Surrogate-model predictions

## Sc2O3 (Ia-3), +2 state of Se atom at an interstitial site, bixbyite
estimated r2SCAN results
migration barrier: 1.74 eV

## ZrO2 (P42/nmc), vacancy-mediated Sn_Zr (V_Zr partner) carrying total charge -4, tetragonal
ML-estimated r2SCAN results
activation energy for migration: 2.94 eV

## MoS2 (P63/mmc), vanadium migration by the interstitial mechanism, bulk 2H, charge +2
ML-predicted DFT-HSE06 results
migration barrier: 1.43 eV

## ZrSiO4, interstitial S in the 0 charge state, zircon-type
ML-estimated HSE06 results
energy barrier for diffusion (excluding formation): 0.44 eV

## GeO2 (P3121), migration of interstitial Mo, α-quartz, charge 0
ML-HSE06 results
energy barrier for diffusion (excluding formation): 1.5 eV

## θ-Al2O3, W_i^0
ML-HSE06 results
migration enthalpy: 0.97 eV

## fcc Ag, vacancy-mediated Br_Ag (V_Ag partner)
ML-estimated r2SCAN results
migration enthalpy: 0.57 eV

## zinc-blende InP, Mo interstitial [+2]
ML-predicted r2SCAN results
diffusion barrier: 1.19 eV

## SnO (P4/nmm), C migration by the interstitial mechanism, tetragonal, charge +4
estimated HSE06 results
kinetic barrier to long-range diffusion: 1.15 eV

## fcc Cu, Lu_Cu-V_Cu pair
ML-estimated r2SCAN results
rate-limiting migration barrier: 1.01 eV

## fluorite CaF2, Pt_int(0)
ML-estimated HSE06 results
hopping barrier for long-range diffusion: 1.07 eV

## TiO2, interstitial I atom with charge +3, anatase
ML-estimated r2SCAN results
hopping barrier for long-range diffusion: 1.5 eV

## C, O(C) diffusing via V(C) [0], diamond-cubic
ML-estimated r2SCAN results
migration enthalpy: 6.27 eV

## Y2O3 (Ia-3), interstitial barium diffusion, bixbyite, charge +2
surrogate r2SCAN results
hopping barrier for long-range diffusion: 1.81 eV

## BAs (F-43m), Ta migration by the interstitial mechanism, zinc-blende, charge +1
estimated r2SCAN results
diffusion barrier: 2.73 eV

## SiC (F-43m), Sn_C–V_C complex [0], 3C
estimated r2SCAN results
energy barrier for diffusion (excluding formation): 6.42 eV